# Predictions of a model fitted to DFT for known or invented materials

Formula, Space group, Case, Functional, Remark, (0/-) level relative to the valence band maximum [eV]
Ag2InGaS4, I-4, Ag on In's site, ML-r2SCAN with HSE06 band edges, further charges may be stable, 0.77
trigonal K2GeF6, -, Ru incorporated on the Ge sublattice (Ru_Ge), ML-DD-RSH-CAM, further charges may be stable, 8.24
cubic TaLi3O4, #217, missing Li atom (v_Li), ML-r2SCAN with HSE06 band edges, further charges may be stable, 1.31
Ga3AlN4, Cm, Mg on Al's site, ML-DD-RSH-CAM, further charges may be stable, 0.74
orthorhombic AlIn2N3, #36, Mg incorporated on the Al sublattice (Mg_Al), ML-HSE, further charges may be stable, 0.40
monoclinic Y2Si2O7, #12, Mg incorporated on the Y sublattice (Mg_Y), ML-r2SCAN with HSE06 band edges, further charges may be stable, 1.70
orthorhombic SnAu2BaS4, #20, Br incorporated on the S sublattice (Br_S), ML-r2SCAN+rVV10 with HSE06 band edges, further charges may be stable, 1.05
hexagonal MoW7Se16, #187, Nb incorporated on the W sublattice (Nb_W), ML-r2SCAN+rVV10 with HSE06 band edges, further charges may be stable, 0.10